## BiCa₃N [#221], Caᵢ migration, ion charge: 2, path: the easiest
ML-r2SCAN on a learned potential's paths results
migration barrier: 0.35 eV

## Au₃FeY [#65], Auᵢ migration, path: the easiest
ML-r2SCAN on a learned potential's paths results
migration barrier: 0.26 eV